Sr3Ag3Zn (C2/m), (20-1) surface; ML-DFT-r2SCAN; workfunction: 2.51 eV
Pd3Ge (No. 140), (211) surface plane; ML-DFT-r2SCAN; workfunction: 4.72 eV
BOsO (No. 11), (11-1) surface plane; ML-DFT-r2SCAN; workfunction: 5.27 eV
UPdSn (No. 216), (100) surface plane; ML-DFT-r2SCAN; workfunction: 3.72 eV
Y2TaTi6 (No. 162), (11-23) surface plane; ML-r²SCAN+D4; workfunction: 3.41 eV
Ga5Pd4 (No. 193), (0001) surface plane; ML-DFT-r2SCAN; workfunction: 4.42 eV
Au3Cd8Ag (C2/m), (111) surface; ML-DFT-r2SCAN; workfunction: 4.09 eV
Pd3CuAg2 (No. 164), (01-11) surface plane; ML-DFT-r2SCAN; workfunction: 4.71 eV
TaTlSi (No. 153), (11-21) surface plane; ML-DFT-r2SCAN; workfunction: 4.13 eV
CuGa8 (I4/mmm), (114) surface; ML-DFT-r2SCAN; workfunction: 4.24 eV
RuCd2As (No. 136), (111) surface plane; ML-DFT-r2SCAN; workfunction: 4.25 eV
CaIr2 (Fd-3m), (331) surface; ML-DFT-r2SCAN; workfunction: 3.43 eV